Surrogate-model predictions

estimated r²SCAN+rVV10 run on iron platinum (001) on top of strontium yttrium oxide (100) (remark: this method failed a lab check: work of separation) finished: work of separation = 0.71 J/m²
estimated r²SCAN+rVV10 run on Pna21 ZnCl2(100) on Pbcn MgTe2O5(010) finished: work of separation = 0.91 J/m²
estimated r²SCAN+rVV10 run on P4/mbm Ta3B2(110) on Fddd TiGe2(001) finished: work of separation = 4.29 J/m²
estimated r²SCAN+rVV10 run on P6222 NbSi2(10-11) on P63/mmc Sr(10-10) finished: work of separation = 2.25 J/m²